Approximate values: calculated results with some random noise added.

Density functional theory with approximate PBE0 puts the transition level above valence band (+1/0) for the vacancy-C pair (V_{N}–C_{N}) in wurtzite AlN (P63mc) at about 2.2 eV.
Within the approximate hybrid DFT (HSE06) approximation, the transition level above valence band (-2/-3) for B on Mg's site next to Ti on Mg's site in MgO (Fm-3m) (remark: B_Mg–Ti_Mg(-2) has rearranged away from the named sites; the host may rearrange around B_Mg–Ti_Mg(-2); some electrons of B_Mg–Ti_Mg(-2) may be the host's own; B_Mg–Ti_Mg(-3) can rearrange into a lower defect; B_Mg–Ti_Mg(-3) has rearranged away from the named sites; the host may rearrange around B_Mg–Ti_Mg(-3); some electrons of B_Mg–Ti_Mg(-3) may be the host's own; B_Mg–Ti_Mg can rearrange into a lower defect) takes the value 6.6 eV.
Q: What is the approximate DFT (r2SCAN) transition level above valence band (-1/-3) for the Si-Ga pair (Si_{Al}–Ga_{Al}) in alpha-Al2O3 (R-3c) (remark: some electrons of Ga_Al–Si_Al(-3) may be the host's own)? A: about 6.4 eV.
Next is the vacancy-As pair (V_{Ge}–As_{Ge}) in rutile GeO2 (P42/mnm) (remark: the host may rearrange around As_Ge–v_Ge(0); As_Ge–v_Ge can rearrange into a lower defect), where approximate DFT (r2SCAN) puts the transition level above valence band (0/-2) at 0.64 eV.
We consider a vacancy of O next to interstitial H in monoclinic HfO2 (P21/c) (remark: at or just beyond a band edge in HSE06), for which the approximate PBE0 transition level above valence band (-2/-3) is about 5.90 eV.
At the approximate DFT (r2SCAN) level, the transition level above valence band (0/-1) for the Zn-Ta pair (Zn_{Sn}–Ta_{Sn}) in tetragonal rutile SnO2 is 0.01 eV.
Within the approximate hybrid DFT (HSE06) approximation, the transition level above valence band (+2/0) for the H-vacancy pair (H_{i}–V_{Sb}) in zinc-blende GaSb (F-43m) (remark: v_Sb–H_i can rearrange into a lower defect) takes the value about 0.3 eV.
For a system consisting of the Y-Y pair (Y_{Zr}–Y_{Hf}) in ordered Hf0.5Zr0.5O2 (Pc, alloy in an ordered configuration) (remark: the host may rearrange around Y_Hf–Y_Zr(+2); the host may rearrange around Y_Hf–Y_Zr(+1)), the approximate hybrid DFT (HSE06) transition level above valence band (+2/+1) is 0.38 eV.
For the Ti-Si pair (Ti_{Hf}–Si_{Hf}) in o-HfO2 (Pca21), the approximate DFT (r2SCAN) transition level above valence band (-2/-3) is 4.3 eV.
The short answer is that the approximate hybrid DFT (HSE06) transition level above valence band (+1/0) for the vacancy-Ga pair (V_{O}–Ga_{Mg}) in MgO (Fm-3m) is about 5.6 eV.
With the approximate DFT (r2SCAN) functional, the transition level above valence band (+1/0) for the O-N pair (O_{N}–N_{B}) in h-BN (P63/mmc) works out to about 1.09 eV.
The predicted transition level above valence band (-2/-3) for the vacancy-F pair (V_{Si}–F_{O}) in quartz (SiO2) (P3221) (remark: F_O–v_Si(-3) may not be converged), using approximate DFT (r2SCAN), is 4.29 eV.
For the transition level above valence band (+3/+1) of Al on Zn's site next to a vacancy of O in InGaZnO4 (P2/m, an ordered alloy), approximate hybrid DFT (HSE06) yields about 2.07 eV.
The predicted transition level above valence band (+1/0) for the Li-Be pair (Li_{i}–Be_{Ga}) in beta-Ga2O3, using approximate PBE0, is 0.91 eV.
The transition level above valence band (+1/-1) that approximate PBE0 assigns to S on O's site next to interstitial K in α-quartz SiO2 (P3221) (remark: S_O–K_i(+1) is lower with its parts further apart; the host may rearrange around S_O–K_i(-1)) is about 6.77 eV.
